Estimates for ideal, clean interfaces

{"compound": "Ru (10-11)/TmAu (110) junction", "method": "ML-predicted r2SCAN+rVV10", "work of separation [J m⁻²]": 3.94}
{"compound": "LaMg (110)/YSF (10-10) junction", "method": "ML-predicted r2SCAN+rVV10", "remark": "this method failed a lab check: work of separation", "work of separation [J m⁻²]": 1.12}
{"compound": "Ta (110) on top of fluorite-type CoSi2 (110)", "method": "ML-predicted r2SCAN+rVV10", "remark": "this method has passed no lab check, and failed one on pairs that react", "work of separation [J m⁻²]": 4.44}
{"compound": "ErAs (100)/ZnSnSb2 (100) junction", "method": "ML-predicted r2SCAN+rVV10", "remark": "this method failed a lab check: work of separation", "work of separation [J m⁻²]": 0.52}